{"formula": "Ga₃RuSr₃", "sg": "No. 176", "case": "neutral Sr vacancy, strontium-rich environment", "xc": "ML-DFT (r2SCAN)", "defect formation energy [eV]": 1.83}
{"formula": "HgCu₄Zn₇Ge₄Se₁₆", "sg": "No. 7", "xc": "ML-DFT (PBEsol)", "bulk modulus [GPa]": 61}
{"formula": "Mg₃ScP₃", "sg": "No. 194", "xc": "ML-DFT (r2SCAN)", "shear modulus [GPa]": 43.1}
{"formula": "TiSi₂(111) [Fddd]/zinc-blende BN(110) stack, lattice match 3", "xc": "ML-r2SCAN+rVV10 with HSE06 band edges", "remark": "this method failed a lab check", "electron barrier [eV]": 2.62}